Estimates for ideal, clean interfaces

ML-r2SCAN+rVV10 predicts that rhombohedral RbYS₂(0001) on top of rhombohedral RbLuS₂(0001) has a work of separation (WoS) of 1.27 J/m². ML-r2SCAN+rVV10 predicts that body-centered cubic K(110) on top of brownmillerite Ca₂Al₂O₅(010) (remark: this method failed a lab check: work of separation) has a work of separation (WoS) of 0.65 J/m². ML-r2SCAN+rVV10 predicts that tetragonal TiSb₂(112) on top of trigonal IrGe₄(0001) has a work of separation (WoS) of 1.9 J/m². ML-r2SCAN+rVV10 predicts that hexagonal LaZn₅(0001) on top of monoclinic Te₂O₅(001) (remark: this method failed a lab check: work of separation) has a work of separation (WoS) of 1.36 J/m². ML-r2SCAN+rVV10 predicts that cubic VN(100) on top of anti-ThCr2Si2-type Gd₂BiO₂(001) has a work of separation (WoS) of 2.39 J/m². ML-r2SCAN+rVV10 predicts that orthorhombic MgSiN₂(100) on top of orthorhombic Sr₂Si(010) has a work of separation (WoS) of 1.73 J/m². ML-r2SCAN+rVV10 predicts that orthorhombic Pd₃B(001) on top of tetragonal Si₃Ge(112) [diamond structure (110)] (remark: this method failed a lab check: work of separation) has a work of separation (WoS) of 3.02 J/m². ML-r2SCAN+rVV10 predicts that rhombohedral NiS(112̄0) on top of cubic LuPd(100) has a work of separation (WoS) of 3.84 J/m².